Predictions of a model fitted to DFT for real and hypothetical materials (not calculations):

Calculations on niobium on the zirconium site in Ba3S7Zr2 (space group No. 62) (growth conditions giving the lowest defect formation energy) with ML-r2SCAN with HSE06 band edges (remark: further charges may be stable) yield a formation energy with Fermi level in mid gap of 0.0 eV.

Calculations on CaIr3Si7 (space group No. 167) with ML-r²SCAN yield a plasma frequency of 2.5 eV.

Calculations on P vacancy in Si4B2P2Pt (space group P63/m) (in the growth that favours it most) with ML-r2SCAN with HSE06 band edges (remark: further charges may be stable) yield a formation energy with Fermi level in mid gap of 2.8 eV.

With ML-r²SCAN, we obtain for Ca2Pd6Sb3 (space group No. 189) (remark: without LO-TO splitting) a top optical phonon of 220 cm⁻¹.

With ML-r2SCAN+rVV10 with HSE06 band edges, we obtain for O on Se's site in Li2BeSiSe4 (space group I-4) (remark: further charges may be stable) a transition level above valence band (+1/0) of 0.2 eV.

With an ML model of a dielectric-dependent hybrid+SOC, we obtain for the β-AlGaO3–β-AlxIn1−xGaO3 (x = 0.75) heterointerface grown on β-Al0.25In0.25Ga1.5O3(010) (remark: this method failed a lab check) an electron barrier from the first layer into the second of -0.5 eV.

With ML-r2SCAN+rVV10, we obtain for I-42d ZnSnSb2(110) on R-3m Sr3V2O8(0001) (remark: this method failed a lab check) a work of separation of 0.4 J/m².

With ML-r²SCAN, we obtain for crystalline MoNi on a-HfO2 (remark: a learned potential made the glass; this method failed a lab check) an effective work function of 4.2 eV.